Approximate values from a learned model for known or invented materials:

| formula | symmetry | theory | distance to the next valence band [eV] |
|---|---|---|---|
| NpBaCs$_2$O$_5$ | Immm | ML-r2SCAN | 0.20 |
| MgCu$_4$O$_3$ | P$\bar{1}$ | ML-r2SCAN | 0.09 |
| SrGeS$_2$ | C2/m | ML-r2SCAN+rVV10 | 0.80 |
| TlCs$_4$Sb$_3$H$_8$S$_8$ | F222 | ML-r2SCAN+rVV10 | 0.06 |